Approximate values: calculated results with some random noise added.

What does approximate HSE06 give for the transition level ε(0/2-) measured from the VBM of the V_Zn-V_Zn complex in zinc telluride (remark: the host may rearrange around v_Zn–v_Zn(0); v_Zn–v_Zn can rearrange into a lower defect)? about 0.10 eV.
Question: For C on O's site next to Mg on Si's site in alpha-quartz SiO2 (P3221) (remark: the host may rearrange around Mg_Si(0)), what is the complex binding energy (> 0 is attractive) for neutral defects in approximate HSE06? Answer: 5.3 eV.
In approximate r2SCAN (VASP, unrelaxed, k points: 4), the energy change on segregation from the bulk associated with the Ga-doped a-Ti0.50(Si,Ge)0.50/Si0.5Ge0.5 contact (sample 1, dopant on Ge site 4 in plane 4, with 2 Ge and 2 Si neighbors) is -0.33 eV.
The table lists the approximate HSE06 energy of the interstitial configuration in the interior of germanium, measured from the primary interface site for interstitial Li at the GaAs/Ge(001) interface (1.55·10¹⁴ at./cm²) as 0.13 eV.
With the approximate r2SCAN+rVV10 with HSE06 band edges functional, the band offset VBM(SnSe2) − VBM(PbBi2Te4) for the PbBi2Te4/tin diselenide vdW heterojunction (remark: this method failed a lab check: barrier for holes) works out to -0.93 eV.
We report the approximate r2SCAN migration barrier ΔEm in all three dimensions (upper limit) for As_i diffusion in zircon-type ZrSiO4 (triply positive) as 1.3 eV.
Question: For a film of triiron silicide on zinc oxide (000-1) (remark: this method failed its lab check), what is the p-type barrier height in approximate r2SCAN with HSE06 band edges? Answer: about 3.2 eV.
Result for the aluminum(111)/TiSi-terminated pentatitanium trisilicide (0001) interface (remark: this method failed its lab check), approximate r2SCAN+rVV10 level, work of separation W_sep: about 2.6 J m-2.
The approximate HSE06 value of the complex binding energy (> 0 is attractive) for (F_O–Sr_Hf)^{+} formed from F_O^{+} + Sr_Hf^{0} for the Sr_Hf-F_O complex in ordered Hf0.5Zr0.5O2 (Pc, alloy in an ordered configuration) (remark: the host may rearrange around F_O–Sr_Hf(+1)) is about 0.6 eV.
Note that the approximate r2SCAN transition level ε(0/-) measured from the VBM for the Mg_Ga-As_N complex in gallium mononitride (remark: As_N–Mg_Ga can rearrange into a lower defect) is about 1.27 eV.
With exchange and correlation described by approximate HSE06, the transition level ε(-/2-) measured down from the CBM for the Ta_Hf-Ga_Hf complex in ordered Hf0.5Zr0.5O2 (Pc, alloy in an ordered configuration) is about 0.09 eV.
The approximate HSE06 result for the complex binding energy (> 0 is attractive) for (Ba_Hf–F_i)^{0} formed from Ba_Hf^{0} + F_i^{0} of the F_i-Ba_Hf complex in m-hafnium(IV) oxide (remark: Ba_Hf–F_i can rearrange into a lower defect; the host may rearrange around Ba_Hf(0); the host may rearrange around F_i(0); F_i can rearrange into a lower defect) is 1.5 eV.
The approximate r2SCAN+rVV10 with HSE06 band edges prediction for the band offset VBM(Ca3SnO) − VBM(SiO2) of a cubic Ca3SnO(100)/silica(001) [I-42d] heterostructure is about 7.18 eV.
Result for a film of La2Sn5 on 3C-SiC(100) (remark: this method failed its lab check), approximate r2SCAN with HSE06 band edges level, p-type barrier height: about 2.22 eV.
Result for the Zn_In-Ga_In complex in c-diindium trioxide (remark: the host may rearrange around Ga_In–Zn_In(+1); the host may rearrange around Zn_In(+1)), approximate r2SCAN level, complex binding energy (> 0 is attractive) for (Ga_In–Zn_In)^{+} formed from Ga_In^{0} + Zn_In^{+}: about 0.25 eV.
The approximate HSE06 value of the [0 0 1] migration barrier for migration of the W_Ti–V_Ti pair in rutile titanium(IV) oxide (doubly negative) is about 2.52 eV.
